Output of a DFT surrogate for known or invented materials:

tetragonal RbKTl2Cl8 (rubidium potassium thallium chloride) in #82; ML-r2SCAN+rVV10 shifted to the HSE06 gap; long-wavelength Δn: 0.0205
Ga2HfTaN5 in Pca21; ML-r2SCAN shifted to the HSE06 gap; long-wavelength Δn: 0.174